ML-r²SCAN predicts that Zr3Ge2 (P4/mbm) has a bare intraband plasma frequency ħω_p of 3.36 eV.
ML-r²SCAN gives NaZnGaSe3 (Cm) (at 300 K) a frequency at which the normalised accumulated lattice thermal conductivity reaches 90% of 97 1/cm.
ML-r2SCAN+rVV10 predicts that Y₂Ge₃Te₆ (R3m, no. 160) (evaluated at temperature T = 300 K) has a lattice thermal conductivity κL for 100 nm grains of 1.22 W m-1 K-1.
ML-HSE predicts that MgGeSi₂As₄ (I4̄, no. 82) has a refractive index of 3.34.